Estimates, from a fitted model

Columns: ML-estimated total thermal conductivity [W m⁻¹ K⁻¹]; ML-estimated melting point T_m [K]
Li3Te7P5O35 3.28 1077
Cd2Mn4O20SnTe 1.94 872
I9K4RbTc 0.477 682
GdGeSb [F-43m] 9.0 1497
Cr0.99Mn0.01Si2 11.1 1726
AsS4Y [I41/acd] 2.31 1170
CoPtSn 13.3 1315
ScSiTe3 1.81 1237
Ho1.98Ni0.02S3 1.74 1901
Cl18Er6RbYb 0.80 1053
Cu3S4Sn 4.69 1095
Al2Se 22.7 1218
Zr0.65Ti0.35O2 3.75 2286
Zn0.97Be0.03Se 8.7 1699
GeC [P63mc] 443 1992
NaEr(MoO4)2 2.76 1378
GeLi8S6 3.01 1241
Rb0.1K0.9MgBi 2.33 1033
Cs0.85Ag0.15YZnTe3 [Cmcm] 0.72 1338
Ag3VSe4 0.75 943
NaPS2 1.94 700
Al0.1In0.9N 26.2 1675
Ca1.004Mg0.982Fe0.011Ni0.003Li0.1C1.9O6 5.8 1304
As2F2HfO6 3.49 1153
O4TeZn 10.7 1333
Cu0.68Ag0.3InTe1.9B0.1 1.27 966
LiOSSb 2.37 920
Hg0.97Cd0.03Te 1.33 900
Cs2BeSiO4 1.77 1513
LuNaO8W2 2.85 1523
Nb3S4 3.27 1737
Ti1.007S1.9Se0.1 3.83 1408